Source of all values: a machine-learned model estimating the named method's output, not calculations or measurements. Some random noise has been added.

Going by estimated hybrid DFT (HSE06), the binding energy (positive if they attract) (between neutral defects) for the vacancy–Mo complex (VB–MoB) in cubic boron arsenide (F-43m, No. 216) should be about 2.0 eV.
For a palladium substitutional paired with interstitial vanadium in cubic diamond (carbon), the estimated hybrid DFT (HSE06) binding energy (positive if they attract) (between neutral defects) is about 4.6 eV.
Turning to the 1NN complex of Mn at a site normally held by Mo with an adsorbed Zn atom in 1L MoSe2, the estimated hybrid DFT (HSE06) pair binding strength (energy by which the neutral pair lies below its separate neutral constituents) amounts to 1.49 eV.
Estimated hybrid DFT (HSE06) | the (C_{O} + Si_{O}) complex in rutile SnO2 (P4_2/mnm) | binding energy of the complex (neutral defects, positive if bound) | 2.5 eV
The binding energy for neutral pair from neutral constituents (> 0 is attractive) for Al<sub>i</sub>-C<sub>Si</sub> in zinc-blende Si<sub>0.5</sub>Ge<sub>0.5</sub> (F-43m, cubic, modeled as an ordered alloy), according to estimated hybrid DFT (HSE06), is 1.3 eV.
With exchange and correlation described by estimated hybrid DFT (HSE06), the binding energy of the complex for neutral pair from neutral constituents (energy cost of separating the pair) for substitutional Ti on the N site complexed with substitutional Mg on the N site in sinoite (Si2N2O) is 0.7 eV.
For the segregation energy for YGa on Si (111) with a single B interstitial at the interface (remark: an idealized interface), the estimated DFT (r2SCAN) value is -4.6 eV.
Estimated r2SCAN+rVV10 puts the interfacial work of separation for the CoAl (110)/Mo-terminated A15-structured Mo3Si (001) junction incorporating H at an areal density of 5.6 nm^-2 (remark: this method has passed no lab check, and failed one on pairs that react) at about 2.8 J/m2.
